Estimated by a model fitted to DFT

[ML-predicted r2SCAN+rVV10] cubic RuAl (110) on a perovskite Ti₃AlN (100) substrate: interface separation energy = 4 J/m^2
[ML-predicted r2SCAN+rVV10] hexagonal Zr (101̄0) on a tetragonal CdSiAs₂ (110) substrate (remark: this method failed a lab check: work of separation): interface separation energy = 2.69 J/m^2
[ML-predicted r2SCAN+rVV10] orthorhombic GdScO₃ (100) on a cubic SnTe (110) substrate: interface separation energy = 0.54 J/m^2
[ML-predicted r2SCAN+rVV10] cubic SrCl₂ (111) on a half-Heusler HoNiSb (110) substrate: interface separation energy = 0.6 J/m^2
[ML-predicted r2SCAN+rVV10] CuZn (110)/SnO (001) interface (remark: this method failed a lab check: a work of adhesion's change between two substrates): work of interfacial separation per unit area = 0.81 J/m^2
[ML-predicted r2SCAN+rVV10] cubic InSb (110) on a cubic CsH (100) substrate: interface separation energy = 0.23 J/m^2
[ML-predicted r2SCAN+rVV10] orthorhombic Li₂PdO₂ (011) on a TiO₂ (110) [P4₂/mnm] substrate: interface separation energy = 0.57 J/m^2
[ML-predicted r2SCAN+rVV10] body-centered cubic Nb (100) on a cubic LuS (100) substrate: interface separation energy = 2.19 J/m^2
[ML-predicted r2SCAN+rVV10] Pm-3m Ti3AlC(110) on Pnma LaLuO3(100) (remark: this method failed a lab check: work of separation): interface separation energy = 2.47 J/m^2
[ML-predicted r2SCAN+rVV10] cubic BaSnO₃ (110) on a monoclinic HfSe₃ (101̄) substrate: interface separation energy = 0.89 J/m^2
[ML-predicted r2SCAN+rVV10] P6/mmm ScB2(0001) on Fm-3m ZrB12(111): interface separation energy = 7.61 J/m^2
[ML-predicted r2SCAN+rVV10] Sn (100)/corundum-structured In₂O₃ (0001) interface (remark: this method failed a lab check: a work of adhesion's change between two substrates): work of interfacial separation per unit area = 1.35 J/m^2